Throughout this document, values are a machine-learned model's estimates of what the named functional would produce, not calculations or measurements. Some random noise has been added.

In ML-r2SCAN, the dopant segregation energy (best interface site relative to the semiconductor interior, negative if the interface is preferred) associated with interstitial O at the interface that Si(111) forms with Zr5Ge3 (remark: an idealized interface) is -1.21 eV.
Entry for a monovacancy with one Te substituted in its first shell in silicon after capturing an interstitial Nb atom: ML-HSE06 trapping energy (energy released when the neutral cluster binds one more neutral interstitial) = about 3.5 eV.
The ML-HSE06 result for the neutral binding energy (referenced to the two isolated neutral defects, positive if pairing is favoured) of substitutional Pt and substitutional Ca on the Si site in adjacent positions in the silicon lattice is 1.5 eV.
Going by ML-HSE06, the pairwise binding energy for substitutional Hf on the Si site and a single S atom replacing Ge in adjacent positions in the SiGe, ordered as zinc blende (the real alloy is random) lattice (remark: all defects neutral) should be 1.3 eV.
Our ML-HSE06 estimate of the neutral-pair binding energy (positive when the pair is more stable than its separate neutral parts) for a substitutional Zn atom and the Li interstitial on neighbouring sites in germanium is 1.46 eV.
The value we adopt for the ML-HSE06 neutral complex binding energy of the Fe_i defect adjacent to interstitial Al in zinc-blende CdTe is 2.05 eV.
If you need the interfacial segregation energy (energy at the preferred interface site, taking the semiconductor interior as zero) for an interstitial vanadium atom at the buried interface of Sr-covered Si(110) (remark: an idealized interface), ML-r2SCAN gives about -1.47 eV.
For the best-site segregation energy (interface minus semiconductor interior) of the Pd interstitial where amorphous Y0.8Al0.2O1.5 meets Si(001) (remark: an idealized interface; a learned potential made the glass), ML-r2SCAN yields -0.79 eV.
The value we adopt for the ML-HSE06 pair dissociation energy (energy needed to split the neutral pair into isolated neutral defects) of the H-on-O substitution and interstitial Sc in adjacent positions in the hexagonal La2O3 lattice is 2.3 eV.
The predicted full dissociation energy (cost of separating the cluster into a vacancy and individual dopants, all neutral) for a cluster of one P and three Bi substituted next to a vacancy in Si, using ML-HSE06, is 6.9 eV.
The ML-r2SCAN+rVV10 data give the work of separation for Na(110) bonded to fluorite-type SrF2(111) with 8.3e14 atoms/cm² of O in between (remark: this method failed a lab check: a work of adhesion's change between two substrates) as 0.7 J/m2.
Checked the ML-HSE06 defect-defect binding energy for Cu occupying one Cd site adjacent to a single Cr atom replacing Cd in CdTe (remark: all defects neutral) and got 1.4 eV.
With ML-r2SCAN, the interfacial work of separation for Cr(110) on KCl(110) (rock salt structure) with B at 0.17 monolayer coverage between them (remark: not checked against measurements) is 0.3 J/m2.
In this work, the segregation energy (energy change on moving the dopant from inside the semiconductor to its most stable interface site) for Co at an interstitial site at the junction of Sc5Sn3 and Si(001) (remark: an idealized interface) at the ML-r2SCAN level is -1.73 eV.
The predicted relaxed work of separation for In(101) on B-ended VB2(0001) (aluminium diboride structure) with 8.6 atoms of F per square nanometre trapped beneath the film (remark: not checked against measurements), using ML-r2SCAN, is 1.1 J/m2.
Turning to the nearest-neighbour pair of N on the S sublattice and one B atom adsorbed on the sheet in monolayer WS2, the ML-HSE06 binding energy (energy released when two neutral defects form a neutral pair) amounts to 3.1 eV.
For an interface holding S at a coverage of 0.56 ML between NiAl(110) and CoSi2(111) (fluorite structure) (remark: this method has passed no lab check, and failed one on pairs that react), ML-r2SCAN+rVV10 gives the relaxed film-substrate work of separation as about 1.1 J/m².
The predicted impurity-modified work of separation for RuAl(110) deposited over N impurities at 3.5e14 cm⁻² on Y-ended YB2(11-21) (aluminium diboride structure) (remark: this method has passed no lab check, and failed one on pairs that react), using ML-r2SCAN+rVV10, is 2.0 J/m².
